Read every value below as a machine-learned estimate of what the stated method would give, not as a calculation or measurement. Some random noise has been added.

With the surrogate HSE06 functional, the pair binding energy for a defect pair in 4H-SiC with the O_C substitutional defect next to interstitial Cl (remark: all defects neutral) works out to 4.6 eV.
Note that the surrogate HSE06 pair dissociation energy (energy needed to split the neutral pair into isolated neutral defects) for an empty Be lattice site and substitutional Ta on the Be site in adjacent positions in the wurtzite BeO lattice is 8.3 eV.
For a defect pair in MgO (Fm-3m) with S occupying one O site next to an interstitial F atom, the binding energy (energy released when two neutral defects form a neutral pair) expected from surrogate HSE06 is 0.5 eV.
The surrogate HSE06 number for the neutral-state binding energy of one As atom in place of a host N atom next to Cr on the Ga sublattice in GaN (P63mc) is 1.23 eV.
Note on Nb on the Zn sublattice next to a vacancy left by a missing In atom in crystalline InGaZnO4, with Ga and Zn ordered in rows: neutral-pair binding energy (positive when the pair is more stable than its separate neutral parts) with surrogate HSE06 is 5.29 eV.
The surrogate HSE06 functional places the binding energy (separated minus paired, all defects neutral) for substitutional Sn on the Si site adjacent to a single Li interstitial in α-quartz SiO2 at 1.4 eV.
With the surrogate HSE06 functional, the pair dissociation energy (energy needed to split the neutral pair into isolated neutral defects) for the nearest-neighbour configuration of interstitial Mn and substitutional As on the O site in Al2O3 (C2/m) works out to 4.4 eV.
Within the surrogate HSE06 approximation, the neutral-pair binding energy (positive when the pair is more stable than its separate neutral parts) for an extra Fe atom between lattice sites immediately neighbouring the N_O substitutional defect in θ-Al2O3 takes the value 5.01 eV.
Based on surrogate HSE06, the binding energy (neutral pair relative to its separate neutral parts, positive if bound) for the Co_In substitutional defect and one N atom in an interstitial position on neighbouring sites in InP (F-43m) is estimated at about 1.31 eV.
